Learned estimates of DFT results for real and hypothetical materials (not calculations):

Ge3P4 in P31c, Ge on P's site by ML-r2SCAN with HSE06 band edges (remark: further charges may be stable) -> ε(+/0) − E<sub>v</sub> 0.28 eV
FeAs2 in Pnnm, Rh on As's site by ML-r2SCAN with HSE06 band edges (remark: further charges may be stable) -> ε(+/0) − E<sub>v</sub> 0.53 eV
SnO2 in Pbca, Fe on Sn's site by ML-HSE06 (remark: further charges may be stable) -> ε(+/0) − E<sub>v</sub> 0.68 eV
TlIn<sub>5</sub>Zr<sub>2</sub>(BO<sub>3</sub>)<sub>8</sub> in No. 5, O monovacancy (V<sub>O</sub>) by ML-HSE06 (remark: further charges may be stable) -> ε(+/0) − E<sub>v</sub> 2.92 eV